Estimated by a model fitted to DFT

At the estimated r²SCAN+rVV10 level, a film of B2 PrMg (100) on antiperovskite K₃OI (100) (remark: this method failed a lab check: work of separation) shows a work of separation of 1.15 J/m².
At the estimated r²SCAN+rVV10 level, P213 PtAl(110) on Pnma Cr3C2(100) shows a work of separation of 3.5 J/m².
According to estimated r²SCAN+rVV10, a film of cubic YIr₂ (100) on fcc Au (110) has a work of separation of 3.51 J/m².
At the estimated r²SCAN+rVV10 level, a film of cubic BaNbO₃ (110) on NaCl-type NaH (100) (remark: this method failed a lab check: work of separation) shows a work of separation of 1.18 J/m².
According to estimated r²SCAN+rVV10, a film of orthorhombic ScAlO₃ (100) on orthorhombic Sr₂SnS₄ (010) has a work of separation of 0.82 J/m².
According to estimated r²SCAN+rVV10, a film of WC-type ZrTe (10-11) on orthorhombic ScSi (010) has a work of separation of 2.13 J/m².
At the estimated r²SCAN+rVV10 level, a film of B2 HoRh (111) on hexagonal Ru (10-11) shows a work of separation of 4.01 J/m².
At the estimated r²SCAN+rVV10 level, a film of hcp Os (0001) on bcc Mo (111) shows a work of separation of 5.04 J/m².
At the estimated r²SCAN+rVV10 level, Fm-3m La(100) on P4/mbm RbAlF4(100) (remark: this method failed a lab check: work of separation) shows a work of separation of 0.63 J/m².
At the estimated r²SCAN+rVV10 level, a film of cubic LaTe (100) on tetragonal InGaAs₂ (100) [zincblende (110)] (remark: this method failed a lab check: work of separation) shows a work of separation of 1.02 J/m².
According to estimated r²SCAN+rVV10, a film of cubic NiAl (110) on fluorite-type PrH₂ (111) has a work of separation of 1.68 J/m².
At the estimated r²SCAN+rVV10 level, R-3m Al4C3(0001) on Fm-3m K2O(111) shows a work of separation of 0.38 J/m².
At the estimated r²SCAN+rVV10 level, Cr(110) on Al2SiO5(001) (andalusite structure) (remark: this method failed a lab check: a work of adhesion's change between two substrates) shows a work of separation of 1.56 J/m².
At the estimated r²SCAN+rVV10 level, a film of α-W (110) on orthorhombic Ta₃N₅ (001) (remark: this method failed a lab check: work of separation) shows a work of separation of 3.45 J/m².
According to estimated r²SCAN+rVV10, a film of monoclinic BiVO₄ (010) on tetragonal BiOF (001) has a work of separation of 0.69 J/m².
According to estimated r²SCAN+rVV10, a film of ZrSi2-type HfGe₂ (010) on orthorhombic TiSi (001) has a work of separation of 2.75 J/m².
According to estimated r²SCAN+rVV10, Fm-3m YSb(100) on Fm-3m PtIn2(110) has a work of separation of 1.17 J/m².
According to estimated r²SCAN+rVV10, a film of cubic ScSe (100) on orthorhombic PbCl₂ (001) (remark: this method failed a lab check: work of separation) has a work of separation of 0.52 J/m².
At the estimated r²SCAN+rVV10 level, Pm-3m TbHg(111) on Fd-3m Pd13Te3(111) shows a work of separation of 3.76 J/m².
According to estimated r²SCAN+rVV10, a film of hexagonal ScB₂ (10-11) on L12 NbRh₃ (110) has a work of separation of 4.15 J/m².
At the estimated r²SCAN+rVV10 level, Pm-3n V3Ge(111) on P63/mmc GaSe(0001) (remark: this method failed a lab check: work of separation) shows a work of separation of 1.87 J/m².
At the estimated r²SCAN+rVV10 level, I4/mmm TiAl3(101) on Pnma Ni2Si(001) shows a work of separation of 4.51 J/m².
According to estimated r²SCAN+rVV10, a film of C49 ZrSi₂ (021) on cubic MgAu (100) has a work of separation of 2.11 J/m².
According to estimated r²SCAN+rVV10, a film of α-Mg₃Sb₂ (01-11) on monoclinic Y₂SiO₅ (11-1) has a work of separation of 0.8 J/m².